Estimated by a model fitted to DFT

estimated r2SCAN+rVV10 run on AlTi4N3(0001) [P63/mmc]/MgS(100) [Fm-3m] (remark: this method failed a lab check: work of separation) finished: work of separation = 1.9 J/m²
estimated r2SCAN+rVV10 run on Sr2NBr(10-14) [R-3m]/Cu2HgSiTe4(110) [I-42m] finished: work of separation = 0.8 J/m²
estimated r2SCAN+rVV10 run on P-3m1 MgI2(0001) on R-3m Sr2NI(0001) finished: work of separation = 0.1 J/m²
estimated r2SCAN+rVV10 run on CaIn2P2(0001) [P63/mmc]/Ba2ZnN2(101) [I4/mmm] finished: work of separation = 1 J/m²
estimated r2SCAN+rVV10 run on Pm-3m Fe4N(100) on P41212 MgAs4(100) (remark: this method failed a lab check: work of separation) finished: work of separation = 2.6 J/m²
estimated r2SCAN+rVV10 run on TiW(110) [Fd-3m] [bcc (110)]/GaP(110) [F-43m] (remark: this method failed a lab check: work of separation) finished: work of separation = 2.8 J/m²
estimated r2SCAN+rVV10 run on Pt2Ge3(100) [Pnma]/LaOCl(001) [P4/nmm] (remark: this method failed a lab check: work of separation) finished: work of separation = 0.4 J/m²
estimated r2SCAN+rVV10 run on Ni3Si(110) [Pm-3m]/Co2Si(100) [Pnma] finished: work of separation = 5.4 J/m²
estimated r2SCAN+rVV10 run on Pm-3n Nb3Pt(110) on F-43m TiNiSn(110) (remark: this method failed a lab check: work of separation) finished: work of separation = 3.8 J/m²
estimated r2SCAN+rVV10 run on NiSb2(101) [Pnnm]/Ta3B2(100) [P4/mbm] finished: work of separation = 3.2 J/m²
estimated r2SCAN+rVV10 run on VN(100) [Fm-3m]/Na2PtO2(001) [Immm] (remark: this method failed a lab check: work of separation) finished: work of separation = 0.7 J/m²
estimated r2SCAN+rVV10 run on InBi(001) [P4/nmm]/Mo2N(001) [I41/amd] finished: work of separation = 1.6 J/m²
estimated r2SCAN+rVV10 run on P4/nmm ZrSiSe(001) on P4/mmm TlAlF4(001) (remark: this method failed a lab check: work of separation) finished: work of separation = 0.3 J/m²
estimated r2SCAN+rVV10 run on Nb(111) [Im-3m]/ScF3(110) [Pm-3m] (remark: this method failed a lab check: work of separation) finished: work of separation = 1.2 J/m²
estimated r2SCAN+rVV10 run on SrZrO3(010) [Pnma]/Ga4GeO8(001) [C2/m] finished: work of separation = 2 J/m²
estimated r2SCAN+rVV10 run on Pt2B(0001) [P63/mmc]/TeO2(110) [P41212] (remark: this method failed a lab check: work of separation) finished: work of separation = 1 J/m²
estimated r2SCAN+rVV10 run on ScGe2(010) [Cmcm]/CeO2(110) [Fm-3m] (remark: this method failed a lab check: work of separation) finished: work of separation = 2.8 J/m²
estimated r2SCAN+rVV10 run on Lu(0001) [P63/mmc]/YPt2(111) [Fd-3m] finished: work of separation = 4.2 J/m²
estimated r2SCAN+rVV10 run on SiSe2(110) [Ibam]/ZnIn2Se4(001) [I-4] finished: work of separation = 0.2 J/m²
estimated r2SCAN+rVV10 run on Fd-3m LuIr2(110) on Fm-3m Rh2P(110) finished: work of separation = 4 J/m²
estimated r2SCAN+rVV10 run on Zr5Te6(10-10) [P-3m1]/PdGa(111) [P213] finished: work of separation = 2 J/m²
estimated r2SCAN+rVV10 run on ScB2(10-11) [P6/mmm]/Co2Si(001) [Pnma] finished: work of separation = 3.6 J/m²
estimated r2SCAN+rVV10 run on CeO2(110) [Fm-3m]/LaTaO4(100) [P21/c] finished: work of separation = 2.3 J/m²
estimated r2SCAN+rVV10 run on TiIr3(100) [Pm-3m]/HfSe3(001) [P21/m] (remark: this method failed a lab check: work of separation) finished: work of separation = 2.2 J/m²
estimated r2SCAN+rVV10 run on V3Si(110) [Pm-3n]/SrTiO3(110) [Pm-3m] (remark: this method failed a lab check: work of separation) finished: work of separation = 2.6 J/m²
estimated r2SCAN+rVV10 run on LaPt2(110) [Fd-3m]/ZnSe(100) [F-43m] (remark: this method failed a lab check: work of separation) finished: work of separation = 1.5 J/m²
estimated r2SCAN+rVV10 run on YbHg(110) [Pm-3m]/ScNiSb(110) [F-43m] (remark: this method failed a lab check: work of separation) finished: work of separation = 2 J/m²
estimated r2SCAN+rVV10 run on I4/mcm Co2B(101) on Ccce AuSn4(010) finished: work of separation = 2.7 J/m²
estimated r2SCAN+rVV10 run on I4/mcm Zr2Si(001) on Fm-3m Rh(100) finished: work of separation = 5.4 J/m²
estimated r2SCAN+rVV10 run on Ni(100) [Fm-3m]/Fe3Al2Si4(010) [Cmcm] finished: work of separation = 4.4 J/m²
estimated r2SCAN+rVV10 run on Sc(0001) on Ga-ended Ti2GaC(0001) (remark: this method has passed no lab check, and failed one on pairs that react) finished: work of separation = 3.4 J/m²
estimated r2SCAN+rVV10 run on NiSi2(111) [Fm-3m]/BaAu2P4(001) [Fddd] (remark: this method failed a lab check: work of separation) finished: work of separation = 1.6 J/m²